orthorhombic CuRbS₄Te₂ (space group Cmc2₁, no. 36) was studied in ML-DFT-r2SCAN, where its static dielectric constant equals 22.0. orthorhombic GeMg₂O₄ (space group Pnma, no. 62) was studied in ML-r²SCAN0, where its static dielectric constant equals 7.1. tetragonal FeS₅Y₂Zn (space group I4/mcm, no. 140) was studied in ML-r²SCAN+U and PBEsol+U, where its static dielectric constant equals 23.1. orthorhombic Ga₄Gd₄O₁₁ (space group Pbam, no. 55) was studied in ML-r²SCAN, with PBEsol+U's ε∞, where its static dielectric constant equals 21.8.